| Crystal | Space group | Functional | Result |
|---|---|---|---|
| Sn<sub>6</sub>Zr<sub>2</sub>C | Fm-3m, no. 225 | ML-r2SCAN meta-GGA | Pugh's ratio B/G 2.17 |
| Ca<sub>6</sub>RuPt<sub>2</sub>C | R-3m, no. 166 | ML-r2SCAN+rVV10 | A^U 1.31 |
| Ta2V3Pd | P63/mmc | ML-r2SCAN meta-GGA | absorptance averaged over the solar spectrum in the opaque limit 37.8 % |
| phosphoryl trifluoride | Pm, no. 6 | ML-HSE06 hybrid DFT | estimated E<sub>g</sub>^SOC 8.59 eV |